Estimated by a model fitted to DFT

Crystal, Symmetry, Case, Theory, Remark, Result
β-gallium(III) oxide, C2/m, (Ti(Ga) + H(i)) complex, estimated HSE06, -, association energy for neutral pair from neutral constituents (> 0 is attractive) 0.02 eV
SiC, P63mc, "Ni migration by the vacancy mechanism, 4H, on C's site, paired with a vacancy of C, charge +1", ML-predicted r2SCAN, -, migration barrier 4.48 eV
InGaZnO4 (IGZO), P2/m, "(Ba(Ga) + Sb(In)) complex, an ordered alloy", ML-predicted HSE06, shallow levels aren't counted, charge-state transition level (2+/3+) referenced to the VBM 0.22 eV
C (carbon), Fd-3m, (Si(C) + Sn(C)) complex, ML-predicted HSE06, -, association energy for (Si(C)-Sn(C))•• formed from Si(C)× + Sn(C)× + 2 h⁺ (> 0 is attractive) -1.79 eV
MgO, Fm-3m, Ca on Mg's site next to Na on Mg's site, ML-HSE06, -, association energy for neutral pair from neutral constituents (> 0 is attractive) 0.24 eV
HfO2, Pca21, Mn on Hf's site next to a vacancy of Hf, estimated HSE06, -, association energy for (Mn(Hf)-V(Hf))′′′′′′ formed from Mn(Hf)′′ + V(Hf)′′′′ (> 0 is attractive) -1.08 eV
zinc-blende SiGe, F-43m, "(H(i) + K(i)) complex, an ordered alloy", ML-HSE06, -, association energy for Fermi level at the conduction band minimum (> 0 is attractive) 0.7 eV
α-quartz silica, P3221, (Sr(Si) + F(i)) complex, ML-estimated HSE06, -, association energy for (Sr(Si)-F(i))′′′ formed from Sr(Si)′′ + F(i)′ (> 0 is attractive) -0.62 eV